# Approximate values from a learned model for real and hypothetical materials

compound & functional & n-type barrier height [eV] \\
\hline
Sb(0001) on Al2O3(0001) (corundum structure) & ML-r²SCAN+rVV10 with HSE06 band edges & 5.50 \\